Rough figures, taken from calculations and perturbed at random

Crystal & Symmetry & Case & Theory & Remark & Result \\
\hline
zircon (ZrSiO$_4$) & - & Y–F defect pair ($\mathrm{Y_{Zr}}$–$\mathrm{F_{O}}$) & approximate DFT-HSE06 & - & transition level above valence band (+1/0) 0.07 eV \\
4H-SiC & - & Mg–F defect pair ($\mathrm{Mg_{Si}}$–$\mathrm{F_{C}}$) & approximate DFT-HSE06 & - & transition level above valence band (+1/-1) 2.11 eV \\
rhombohedral perovskite LaAlO$_3$ & - & Si–Ca defect pair ($\mathrm{Si_{Al}}$–$\mathrm{Ca_{La}}$) & approximate DFT-HSE06 & - & transition level above valence band (+1/0) 0.28 eV \\
HfO2 & Pca21 & Al on Hf's site next to F on O's site & approximate DFT-HSE06 & the host may rearrange around Al_Hf–F_O(+2) & transition level above valence band (+2/+1) 0.28 eV \\